Machine-learning estimates, not calculations

{"compound": "SiC", "system": "Cd_C bound to a nearest-neighbour C vacancy in charge state 0, 4H", "method": "ML-predicted r2SCAN", "migration enthalpy [eV]": 5.16}